monolayer PbI2 on Tl(0001) | ML-r²SCAN+rVV10 with HSE06 band edges (remark: this method failed a lab check) | Schottky barrier to the conduction band: -0.43 eV
cubic spinel CdV2O4 | ML-r²SCAN+rVV10 (remark: without LO-TO splitting) | highest optical phonon frequency at Γ: 668 cm^-1
Lu2RuAl [Fm-3m], (110) surface | ML-DFT-r2SCAN | DFT-r2SCAN adsorption energy of atomic oxygen: -2.70 eV
CoAu on amorphous HfO2 | ML-DFT-r2SCAN (remark: a learned potential made the glass) | unrelaxed work of separation: 0.78 J/m²
Ba4Ca2Si12Ir3Rh12 [I4/mmm, No. 139] | ML-DFT-r2SCAN | bulk modulus B_0: 82 GPa
La3InSe6 [P21212, No. 18] | ML-DFT-r2SCAN | clamped-ion dielectric permittivity ε(∞): 8.3
Ba3TeO2F8 [P-42m, No. 111] | ML-DFT-r2SCAN (remark: without LO-TO splitting) | highest optical phonon frequency at Γ: 811 cm^-1
Ba2MgO2Cl2 [I4/mmm, No. 139] | ML-DFT-HSE06 | clamped-ion dielectric permittivity ε(∞): 3.33